compound	symmetry	method	result
tetragonal Na1 Pb1 Tl2	No. 139	ML-hybrid DFT (HSE06)	predicted VBM–CBM gap 0.00 eV
InTaO₄(111̄)/Ba₂TiO₄(001) stack, fit 2	-	ML-r2SCAN+rVV10 with HSE06 band edges	band offset VBM(InTaO₄) − VBM(Ba₂TiO₄) -0.98 eV